Properties predicted by machine learning (not first-principles results)

[ML-r2SCAN] amorphous Ti62Ge15Nb16Ta7 oxide (remark: a learned potential made the glass): static dielectric constant = 22.7
[ML-r2SCAN] Si0.4Zr0.32Hf0.17La0.11O1.945 glass (remark: a learned potential made the glass): static dielectric constant = 13.1
[ML-r2SCAN] Al0.36Si0.32B0.32O1.66 glass (remark: a learned potential made the glass): static dielectric constant = 4.81
[ML-r2SCAN] amorphous Zn69Ta25In6 oxide (remark: a learned potential made the glass): static dielectric constant = 16.0
[ML-r2SCAN] amorphous W69Al27La4 oxide (remark: a learned potential made the glass): static dielectric constant = 8.5
[ML-r2SCAN] amorphous Al58Si25B17 oxide (remark: a learned potential made the glass): static dielectric constant = 6.20
[ML-r2SCAN] Sc0.71Sr0.15W0.14O1.635 glass (remark: a learned potential made the glass): static dielectric constant = 18.1
[ML-r2SCAN] amorphous W68Zr25Ge7 oxide (remark: a learned potential made the glass): static dielectric constant = 11.3
[ML-r2SCAN] In0.54Al0.35Zn0.11O1.445 glass (remark: a learned potential made the glass): static dielectric constant = 13.1
[ML-r2SCAN] Ta0.71Zr0.21Ba0.08O2.275 glass (remark: a learned potential made the glass): static dielectric constant = 19.2
[ML-r2SCAN] Ta0.64Al0.23Bi0.07Ti0.06O2.17 glass (remark: a learned potential made the glass): static dielectric constant = 16.1
[ML-r2SCAN] amorphous Al42Lu31La27 oxide (remark: a learned potential made the glass): static dielectric constant = 15.0